Estimates, from a fitted model

Recall that the ML-estimated C12 of Fe1 Zn2 is 77 GPa.
> what's the room-temperature ML-estimated elastic constant C12 of Mn2 Ni5 (Fm-3m)?
169 gigapascals